These calculated values have been blurred a little, so none is exact

{"compound": "alpha-quartz GeO2", "space_group": "P3121", "system": "Si_Ge–Y_Ge pair", "method": "approximate HSE06", "remark": "Si_Ge–Y_Ge can rearrange into a lower defect; the host may rearrange around Si_Ge–Y_Ge(+1); the host may rearrange around Si_Ge–Y_Ge(+2)", "transition level above valence band (+2/+1) [eV]": 0.7}
{"compound": "alpha-quartz SiO2", "space_group": "P3221", "system": "N on O's site next to S on O's site", "method": "approximate HSE06", "remark": "the host may rearrange around N_O–S_O(+3); N_O–S_O(+3) may not be converged; the host may rearrange around N_O–S_O(+2)", "transition level above valence band (+3/+2) [eV]": 0.25}
{"compound": "4H-SiC", "space_group": "P63mc", "system": "vacancy of C next to a vacancy of C", "method": "approximate HSE06", "transition level above valence band (+1/0) [eV]": 1.73}
{"compound": "C", "space_group": "Fd-3m", "system": "As_C–Mg_C pair", "method": "approximate HSE06", "transition level above valence band (0/-1) [eV]": 3.26}
{"compound": "sinoite (Si2N2O)", "system": "Al_Si–N_O pair", "method": "approximate HSE06", "transition level above valence band (0/-1) [eV]": 1.24}
{"compound": "zinc-blende GaAs", "space_group": "F-43m", "system": "O on As's site next to a vacancy of Ga", "method": "approximate HSE06", "transition level above valence band (0/-1) [eV]": 0}
{"compound": "HfO2", "space_group": "Pca21", "system": "Si on Hf's site next to Ti on Hf's site", "method": "approximate HSE06", "transition level above valence band (-2/-3) [eV]": 5.4}
{"compound": "cubic BAs", "space_group": "F-43m", "system": "C_As–v_As pair", "method": "approximate HSE06", "remark": "C_As–v_As(0) can rearrange into a lower defect; C_As–v_As(-1) can rearrange into a lower defect", "transition level above valence band (0/-1) [eV]": 1.32}